Estimated by a model fitted to DFT

According to surrogate r2SCAN+rVV10, the P4/mcc NbTe4(100)/Fm-3m Co(111) interface has a work of separation (WoS) of 1.51 J/m².